Approximate values from a learned model for possibly hypothetical materials

Calculations on BaTi0.5Ge0.5O3/NaSbO3 on PbHfO3(001) with an ML model of a dielectric-dependent hybrid with spin–orbit coupling (remark: this method failed a lab check) yield an electron barrier from the first layer into the second of -2.02 eV.